Q: What does ML-DFT-r2SCAN give for the (051) face of HfZr<sub>27</sub>Te<sub>26</sub> (Amm2)?
A: The surface energy is 1.06 J/m².